Crystal  Symmetry  Functional  Formation energy [eV per atom]
MgSeO$_{4}$·H$_{2}$O  C2/c, monoclinic  ML-r2SCAN+rVV10  -1.43
La$_{2}$Ru$_{3}$Si  R$\bar{3}$m, rhombohedral  ML-r2SCAN  -0.40